Machine-learning estimates, not calculations

ML-estimated r2SCAN+rVV10 gives Nb3B2(111)/ZrN(100) a work of separation of 2.95 J/m².